ML estimates for materials that may not exist.

When VSi in Cmmm is calculated with ML-r²SCAN, the predicted band gap is 0.00 eV.
When La2MgRu3 in R-3m is calculated with ML-r²SCAN, the predicted band gap is 0.00 eV.
When KAg2Be2F7 in R32 is calculated with ML-r²SCAN, the predicted band gap is 2.88 eV.
We ran ML-r2SCANh on Ti2PdPtGe2 in Pm and found that its predicted band gap is 1.32 eV.
We ran ML-r2SCAN+rVV10 on TaAu3 in I4/mmm and found that its predicted band gap is 0.00 eV.
We ran ML-r²SCAN on K2Zr6C3O6 in P-31m and found that its predicted band gap is 0.00 eV.
When KPtGa6 in P4/nbm is calculated with ML-r²SCAN, the predicted band gap is 0.00 eV.
When Mn2PdPb in I-4m2 is calculated with ML-PBEsol, the predicted band gap is 0.00 eV.
When Zr4CuPt in P4/mcc is calculated with ML-r²SCAN, the predicted band gap is 0.00 eV.
We ran ML-r2SCAN+rVV10 on Sc6RhTe2 in P-62m and found that its predicted band gap is 0.00 eV.
We ran ML-r2SCAN+U on Li3FeMo2O9 in R3m and found that its predicted band gap is 2.83 eV.
When MnSi4 in I4/m is calculated with ML-r²SCAN, the predicted band gap is 0.00 eV.